* B1 Ti1 V2 [Cmcm]: ML-HSE06 estimated energy gap 0.00 eV
* amorphous Si59Al21Y20 oxynitride with 20% N: ML-r2SCAN (remark: a learned potential made the glass) estimated band gap including tail states 3.78 eV
* Cu (111) coating on Sr-terminated orthorhombic perovskite-type SrHfO₃ (010): ML-r²SCAN+rVV10 with HSE06 band edges Schottky barrier height for electrons 2.67 eV
* ScH₂–Ga₂AsSb (001) interface: ML-r²SCAN with HSE06 band edges (remark: this method failed a lab check) Schottky barrier height for electrons -0.04 eV
* P1 Rh2 Sc1(101̄0) surface [P6₃/mmc]: ML-r2SCAN workfunction 4.26 eV
* film of P2₁/m Ir₄Si₅ (001) on P4̄3m Cu₃NbSe₄ (100): ML-r²SCAN+rVV10 with HSE06 band edges (remark: this method failed a lab check) Schottky barrier height for electrons 0.67 eV
* amorphous Ga-W-Al-Ca-O (cation ratio Ga:W:Al:Ca = 32:25:22:21): ML-r2SCAN (remark: a learned potential made the glass) static k value 10.0
* V3Zr on amorphous Al2O3: ML-r2SCAN (remark: a learned potential made the glass; this method failed a lab check) Φm,eff 3.65 eV